Output of a DFT surrogate (not first-principles results):

We ran ML-r²SCAN on LaAuGa2 (I4/mmm, #139) and found that its reflectance at 633 nm is 70 %.
When Mg2In8Sn (C2/m) is calculated with ML-r²SCAN, the reflectance at 650 nm is 87 %.